Neural-network predictions for known or invented materials

[ML-r²SCAN+rVV10 with HSE06 band edges] orthorhombic Si2N2O(110)/trigonal SrMg2Sb2(0001) heterojunction: VBM of Si2N2O relative to SrMg2Sb2 = -2.7 eV
[ML-r²SCAN+rVV10 with HSE06 band edges] hexagonal MoSe2(0001)/cubic BaSe(100) heterojunction: VBM of MoSe2 relative to BaSe = -0.2 eV
[ML-r²SCAN+rVV10 with HSE06 band edges] Fm-3m LaP(100) on Fm-3m Na2Te(110), fit 2: VBM of LaP relative to Na2Te = 1.2 eV
[ML-r²SCAN+rVV10 with HSE06 band edges] cubic PbS(100)/tetragonal MgSiAs2(001) heterojunction, coincidence cell 2: VBM of PbS relative to MgSiAs2 = 0.4 eV
[ML-r²SCAN+rVV10 with HSE06 band edges] orthorhombic TlI(010)/tetragonal InGaSb2(100) [zincblende (110)] heterojunction: VBM of TlI relative to InGaSb2 = -1.4 eV
[ML-r²SCAN+rVV10 with HSE06 band edges] orthorhombic InGaN2(100) [wurtzite (11-20)]/perovskite KTaO3(100) heterojunction: VBM of InGaN2 relative to KTaO3 = 2.3 eV
[ML-r²SCAN+rVV10 with HSE06 band edges] Pnma LaAsTe(100) on R-3m KHoS2(10-14) (remark: 4f levels left out): VBM of LaAsTe relative to KHoS2 = 2.3 eV
[ML-r²SCAN+rVV10 with HSE06 band edges] Fm-3m NaF(100) on I-42d CuInSe2(101), fit 2: VBM of NaF relative to CuInSe2 = -3.8 eV
[ML-r²SCAN+rVV10 with HSE06 band edges] orthorhombic Ag3PSe4(010)/rhombohedral FeBO3(10-14) heterojunction: VBM of Ag3PSe4 relative to FeBO3 = 2.3 eV
[ML-r²SCAN+rVV10 with HSE06 band edges] orthorhombic SrSnO3(010)/cubic Ge(100) heterojunction: VBM of SrSnO3 relative to Ge = -3.2 eV
[ML-r²SCAN+rVV10 with HSE06 band edges] Immm Rb2PtS2(001) on P63mc MgTe(10-10): VBM of Rb2PtS2 relative to MgTe = 2.5 eV
[ML-r²SCAN+rVV10 with HSE06 band edges] orthorhombic CaB2O4(101)/monoclinic ZnAs2(010) heterojunction: VBM of CaB2O4 relative to ZnAs2 = -4.0 eV
[ML-r²SCAN+rVV10 with HSE06 band edges] cubic SnTe(100)/trigonal BiPO4(10-10) heterojunction: VBM of SnTe relative to BiPO4 = 4.1 eV
[ML-r²SCAN+rVV10 with HSE06 band edges] cubic Rb2O(110)/trigonal SrMg2As2(10-11) heterojunction: VBM of Rb2O relative to SrMg2As2 = -1.2 eV
[ML-r²SCAN+rVV10 with HSE06 band edges] cubic LiI(100)/P-AuBr(001) heterojunction, coincidence cell 2: VBM of LiI relative to AuBr = -0.4 eV
[ML-r²SCAN+rVV10 with HSE06 band edges] tetragonal PrOBr(001)/rhombohedral RbLuO2(10-14) heterojunction (remark: 4f levels left out): VBM of PrOBr relative to RbLuO2 = -2.8 eV